Machine-learning estimates, not calculations

Compound & Functional & Remark & Result \\
\hline
HoMg(110) [Pm$\bar{3}$m]/Sc$_{2}$C(01$\bar{1}$1) [P$\bar{3}$m1] interface & surrogate r2SCAN+rVV10 & - & separation work 2.03 J m⁻² \\
LaOF(001) [P4/nmm]/CdS(110) [F$\bar{4}$3m] interface & surrogate r2SCAN+rVV10 & - & separation work 0.75 J m⁻² \\
Ni$_{3}$Si(111) [Pm$\bar{3}$m]/Zr$_{5}$Al$_{3}$C(0001) [P6$_{3}$/mcm] interface & surrogate r2SCAN+rVV10 & - & separation work 3.89 J m⁻² \\
R-3m RbErS2(10-14) on R-3m RbHoSe2(10-14) & surrogate r2SCAN+rVV10 & - & separation work 0.96 J m⁻² \\
GaAs(110) [F$\bar{4}$3m]/InGaP$_{2}$(100) [P$\bar{4}$m2] [zincblende (110)] interface & surrogate r2SCAN+rVV10 & - & separation work 1.81 J m⁻² \\
Zr(0001)/matlockite-structured BiOCl(001) interface & surrogate r2SCAN+rVV10 & this method failed a lab check: a work of adhesion's change between two substrates & ideal work of separation (W$_{sep}$) 2.05 J m⁻² \\
HfB$_{12}$(110) [Fm$\bar{3}$m]/NbFeSb(110) [F$\bar{4}$3m] interface & surrogate r2SCAN+rVV10 & this method failed a lab check: work of separation & separation work 3.73 J m⁻² \\
NiAl(110)/monazite-structured LaPO$_{4}$(001) interface & surrogate r2SCAN+rVV10 & this method failed a lab check: a work of adhesion's change between two substrates & ideal work of separation (W$_{sep}$) 0.75 J m⁻² \\
ScSb(100) [Fm$\bar{3}$m]/Ba$_{3}$V$_{2}$O$_{8}$(0001) [R$\bar{3}$m] interface & surrogate r2SCAN+rVV10 & this method failed a lab check: work of separation & separation work 0.3 J m⁻² \\
P63/m Nb3Se4(10-10) on Fm-3m RbBr(100) & surrogate r2SCAN+rVV10 & this method failed a lab check: work of separation & separation work 0.46 J m⁻² \\
W(110) [Im$\bar{3}$m]/CsS(101) [Immm] interface & surrogate r2SCAN+rVV10 & this method failed a lab check: work of separation & separation work 0.41 J m⁻² \\
Mo(100) [Im$\bar{3}$m]/TaRu(110) [P4/mmm] interface & surrogate r2SCAN+rVV10 & - & separation work 5.31 J m⁻² \\